# Approximate values from a learned model for materials that may not exist (not first-principles results)

* I4/m Ba2CaWO6(001) on P4/nmm SnO(001): ML-r2SCAN+rVV10 with HSE06 band edges VBM of Ba2CaWO6 relative to SnO -2.63 eV